Estimates for ideal, clean interfaces

{"compound": "VIr3(110) covered by Nb4O5(100)", "method": "ML-estimated r²SCAN+rVV10", "work of separation [J/m2]": 4.47}
{"compound": "Fm-3m PtIn2(111) on Pbca ZnSb(001)", "method": "ML-estimated r²SCAN+rVV10", "remark": "this method failed a lab check: work of separation", "work of separation [J/m2]": 1.01}
{"compound": "Ho(10-11) covered by PtAl(110)", "method": "ML-estimated r²SCAN+rVV10", "work of separation [J/m2]": 3.6}
{"compound": "AlGaN2(010) [wurtzite (10-10)] covered by CuInO2(11-20)", "method": "ML-estimated r²SCAN+rVV10", "work of separation [J/m2]": 1.44}
{"compound": "CuAlS2(110) covered by Cu2ZnGeS4(110)", "method": "ML-estimated r²SCAN+rVV10", "work of separation [J/m2]": 0.91}
{"compound": "Co2FeAl(110) covered by hexagonal Co(10-10)", "method": "ML-estimated r²SCAN+rVV10", "work of separation [J/m2]": 4.52}
{"compound": "Ti2O3(01-12) covered by monoclinic MoO2(10-1)", "method": "ML-estimated r²SCAN+rVV10", "work of separation [J/m2]": 2.73}
{"compound": "TaBO4(110) covered by FeSe2(101)", "method": "ML-estimated r²SCAN+rVV10", "work of separation [J/m2]": 0.29}
{"compound": "Nb2GaC(0001) covered by LaPt2(111)", "method": "ML-estimated r²SCAN+rVV10", "work of separation [J/m2]": 3.62}
{"compound": "P63/mmc AlTi4N3(0001) on Pnma Fe3C(010)", "method": "ML-estimated r²SCAN+rVV10", "work of separation [J/m2]": 4.9}
{"compound": "ZnO(11-20) covered by Ag2ZnSnS4(001)", "method": "ML-estimated r²SCAN+rVV10", "work of separation [J/m2]": 1.03}
{"compound": "FePt(001) covered by Rh(100)", "method": "ML-estimated r²SCAN+rVV10", "work of separation [J/m2]": 6.43}
{"compound": "Au(111) on Al2O3(01−12) (corundum structure)", "method": "ML-estimated r²SCAN+rVV10", "remark": "this method failed a lab check: a work of adhesion's change between two substrates", "work of separation [J/m2]": 0.85}
{"compound": "MnPt(001) covered by LaSe(100)", "method": "ML-estimated r²SCAN+rVV10", "work of separation [J/m2]": 2.12}
{"compound": "Ti3SiC2(0001) covered by LaCuO3(11-20)", "method": "ML-estimated r²SCAN+rVV10", "work of separation [J/m2]": 7.57}
{"compound": "CaNb2O6(100) covered by TiIr3(110)", "method": "ML-estimated r²SCAN+rVV10", "remark": "this method failed a lab check: work of separation", "work of separation [J/m2]": 0.88}
{"compound": "hexagonal NbN(10-10) covered by Sr(10-11)", "method": "ML-estimated r²SCAN+rVV10", "work of separation [J/m2]": 2.14}
{"compound": "VH2(111) covered by FeNi3(100)", "method": "ML-estimated r²SCAN+rVV10", "work of separation [J/m2]": 4.38}
{"compound": "P63/m Nb3S4(11-20) on R-3m YOF(0001)", "method": "ML-estimated r²SCAN+rVV10", "remark": "this method failed a lab check: work of separation", "work of separation [J/m2]": 0.46}
{"compound": "NdS(100) covered by ZrW2(100)", "method": "ML-estimated r²SCAN+rVV10", "work of separation [J/m2]": 2.18}
{"compound": "Sb2AsS2(20-1) covered by HgF2(110)", "method": "ML-estimated r²SCAN+rVV10", "work of separation [J/m2]": 0.79}
{"compound": "P63/mmc Ru(0001) on P213 RhSi(111)", "method": "ML-estimated r²SCAN+rVV10", "work of separation [J/m2]": 4.03}
{"compound": "film of Cu(001) on YPO4(100)", "method": "ML-estimated r²SCAN+rVV10", "remark": "this method failed a lab check: a work of adhesion's change between two substrates", "work of separation [J/m2]": 0.83}
{"compound": "Ni(110) covered by RuO2(110)", "method": "ML-estimated r²SCAN+rVV10", "work of separation [J/m2]": 2.33}
{"compound": "KI(110) covered by Mo5Si3(110)", "method": "ML-estimated r²SCAN+rVV10", "remark": "this method failed a lab check: work of separation", "work of separation [J/m2]": 0.67}
{"compound": "Im-3m Ta(110) on Fm-3m CsH(100)", "method": "ML-estimated r²SCAN+rVV10", "remark": "this method failed a lab check: work of separation", "work of separation [J/m2]": 0.84}
{"compound": "Sn(101) covered by FeRh(100)", "method": "ML-estimated r²SCAN+rVV10", "work of separation [J/m2]": 2.82}
{"compound": "YbPd(111) covered by Nb2GaC(0001)", "method": "ML-estimated r²SCAN+rVV10", "work of separation [J/m2]": 3.46}
{"compound": "Hf2Te(100) covered by Pt2Si3(0001)", "method": "ML-estimated r²SCAN+rVV10", "work of separation [J/m2]": 2.45}
{"compound": "ScPtSb(110) covered by CaTiO3(100)", "method": "ML-estimated r²SCAN+rVV10", "work of separation [J/m2]": 1.2}
{"compound": "Ni(111) on KCl(110) (rock salt structure)", "method": "ML-estimated r²SCAN+rVV10", "remark": "this method failed a lab check: a work of adhesion's change between two substrates", "work of separation [J/m2]": 0.57}
{"compound": "film of TiN(001) on Pb-terminated PbTiO3(100)", "method": "ML-estimated r²SCAN+rVV10", "remark": "this method failed a lab check: a work of adhesion's change between two substrates", "work of separation [J/m2]": 0.66}